Estimates from a network trained on simulations for materials that may not exist (not first-principles results).

## InSe monolayer contacted by NiTe2
ML-r2SCAN+rVV10 with HSE06 band edges results
remark: this method failed a lab check
φBn: 0.55 eV

## monolayer WSSe (S side down) on Ti2CCl2
ML-r2SCAN+rVV10 with HSE06 band edges results
remark: this method failed a lab check
φBn: 0.72 eV

## monolayer α-In2Se3 (tetrahedral In down) on Ca2N
ML-r2SCAN+rVV10 with HSE06 band edges results
remark: this method failed a lab check
φBn: 0.28 eV

## GaSe monolayer contacted by PtTe2
ML-r2SCAN+rVV10 with HSE06 band edges results
remark: this method failed a lab check
φBn: 0.98 eV

## monolayer PdS2 on IrTe2
ML-r2SCAN+rVV10 with HSE06 band edges results
remark: this method failed a lab check
φBn: 0.95 eV

## monolayer ZrS2 on Ag(111)
ML-r2SCAN+rVV10 with HSE06 band edges results
remark: this method failed a lab check
φBn: 0.29 eV

## arsenene monolayer contacted by TiC (100)
ML-r2SCAN+rVV10 with HSE06 band edges results
remark: this method failed a lab check
φBn: 0.71 eV

## MoSe2 monolayer contacted by Ta2Se
ML-r2SCAN+rVV10 with HSE06 band edges results
remark: this method failed a lab check
φBn: 0.29 eV

## HfSe2 monolayer contacted by Ti2CCl2
ML-r2SCAN+rVV10 with HSE06 band edges results
remark: this method failed a lab check
φBn: 0.25 eV

## h-BN monolayer contacted by Ir (100)
ML-r2SCAN+rVV10 with HSE06 band edges results
remark: this method failed a lab check
φBn: 3.79 eV

## PtSe2 monolayer contacted by V (110)
ML-r2SCAN+rVV10 with HSE06 band edges results
remark: this method failed a lab check
φBn: 1.48 eV

## MoS2 monolayer contacted by Tl (0001)
ML-r2SCAN+rVV10 with HSE06 band edges results
remark: this method failed a lab check
φBn: 0.22 eV

## MoSe2 monolayer contacted by Tl (10-10)
ML-r2SCAN+rVV10 with HSE06 band edges results
remark: this method failed a lab check
φBn: 0.39 eV

## MoS2 monolayer contacted by Ta (110)
ML-r2SCAN+rVV10 with HSE06 band edges results
remark: this method failed a lab check
φBn: 0.88 eV

## GeS monolayer contacted by Ir (110)
ML-r2SCAN+rVV10 with HSE06 band edges results
remark: this method failed a lab check
φBn: 0.91 eV

## monolayer α-In2Se3 (octahedral In down) on Sn(100)
ML-r2SCAN+rVV10 with HSE06 band edges results
remark: this method failed a lab check
φBn: -0.46 eV

## arsenene monolayer contacted by Pb (111)
ML-r2SCAN+rVV10 with HSE06 band edges results
remark: this method failed a lab check
φBn: 0.59 eV

## PbI2 monolayer contacted by Pd (100)
ML-r2SCAN+rVV10 with HSE06 band edges results
remark: this method failed a lab check
φBn: 1.00 eV

## α-In2Se3 monolayer (tetrahedral In down) contacted by ZrSiS
ML-r2SCAN+rVV10 with HSE06 band edges results
remark: this method failed a lab check
φBn: 0.77 eV

## PdS2 monolayer contacted by Mo (100)
ML-r2SCAN+rVV10 with HSE06 band edges results
remark: this method failed a lab check
φBn: 1.30 eV

## PtTe2 monolayer contacted by Ru (0001)
ML-r2SCAN+rVV10 with HSE06 band edges results
remark: this method failed a lab check
φBn: 1.03 eV

## monolayer PtTe2 on Pd(111)
ML-r2SCAN+rVV10 with HSE06 band edges results
remark: this method failed a lab check
φBn: 1.03 eV

## monolayer WSSe (S side down) on CoSi2(111)
ML-r2SCAN+rVV10 with HSE06 band edges results
remark: this method failed a lab check
φBn: 1.10 eV

## α-In2Se3 monolayer (octahedral In down) contacted by Os (10-10)
ML-r2SCAN+rVV10 with HSE06 band edges results
remark: this method failed a lab check
φBn: 0.01 eV